Au2BLaSnZr (P-4m2)
functional: ML-r2SCAN
bulk modulus: 110 GPa

Al2As4BeGe2 (P-421m)
functional: ML-r2SCAN+rVV10
bulk modulus: 74 GPa

ordered Zr1.5Ti1.5MoC4 (P2/m)
functional: ML-r2SCAN
bulk modulus: 268 GPa

Ag2BaF8Fe (I-4)
functional: ML-r2SCAN
bulk modulus: 56 GPa